Surrogate-model predictions

Task: estimate the ML-hybrid DFT (HSE06) result for Hf on Ga's site next to interstitial Ga in wurtzite GaN in P63mc (remark: shallow levels aren't counted).
Answer: transition level above valence band (+4/+2) 1.52 eV

Q: What does ML-hybrid DFT (HSE06) give for Al on Hf's site next to As on O's site in monoclinic HfO2 in P21/c (remark: shallow levels aren't counted)?
A: The transition level above valence band (0/-2) is 2.91 eV.

Task: estimate the estimated hybrid DFT (HSE06) result for the (Cl_i + Be_Al) complex in 2H-aluminium nitride (remark: shallow levels aren't counted).
Answer: transition level above valence band (+1/0) 0.49 eV

Q: What does ML-predicted hybrid DFT (HSE06) give for the (Pt_C + Ag_Si) complex in 4H-carborundum in P63mc, hexagonal (remark: shallow levels aren't counted)?
A: The transition level above valence band (+1/0) is 1.19 eV.